crystal	symmetry	theory	Debye-averaged speed of sound [km s⁻¹]
AlNa2CaF8	P2/m	ML-r²SCAN	2.90
Cu2BaSe3	Immm	ML-r²SCAN	2.03
MoZnLa2O6	Fm-3m	ML-r²SCAN	3.21
Si2As2O7	Fdd2	ML-r²SCAN	2.73